Approximate values from a learned model for known or invented materials.

[ML-r²SCAN+rVV10 shifted to the HSE06 gap] monoclinic C9H14Bi4O3 (Pc): Abbe number V_d = 10.6